Learned estimates of DFT results for materials that may not exist (not simulated directly)

Calculations on monoclinic Ta2SnSeO8 (P2_1) with ML-DFT (r2SCAN) yield a predicted least direct gap slope with log volume of 1.1 eV.